Estimates, from a fitted model

# ML-estimated band gap [electron volts]; ML-estimated formation energy [eV/atom]; ML-estimated Debye temperature Θ_D [K]; ML-estimated melting point [K]
Sm3Y13O24: 5.43 -3.91 459 2500
GdScAs2O8: 5.38 -2.63 467 1800
titanium(III) oxyfluoride: 1.49 -3.38 527 1700
Al4Fe14Zn6O33: 2.04 -2.05 581 1700
NbCu3Se0.97S3.03: 2.40 -0.68 283 1400
Eu0.7Sr0.3S: 1.98 -2.47 274 2100
La3SbS5Br2: 2.57 -1.89 225 1400
Sr3S4: 2.61 -2.05 287 1500
Pb(AuS)2: 1.65 -0.23 120 980
Eu2Gd2TiNb2O13: 3.36 -3.43 434 2000
SnAg8Te6: 0.51 -0.17 142 1000
YbSc2BiO6: 3.04 -3.24 443 2100
B0.95C0.05: 1.76 -0.08 1363 2300
Co2Sn3P3I4Cl27: 2.50 -0.84 139 420
Fe1.03Te0.6Se0.4: 0.51 -0.23 197 1200
GaAs0.7Bi0.3: 0.39 -0.28 272 1000
CaB4.2P1.8: 1.99 -0.56 770 2000
Ba3O4: 3.10 -2.59 260 1600
RbVCr4S8: 0.68 -1.04 329 1600
Cs1.99Rb0.01NaFeCl6 (Fm-3m): 2.31 -1.85 193 820
Sr2FeCl2O2: 2.54 -2.61 309 1400
RbYbCdTe3: 1.46 -1.16 130 1200
SnS0.72Se0.28: 1.02 -0.51 211 1100
Li2TeIrO6: 1.16 -1.52 428 1200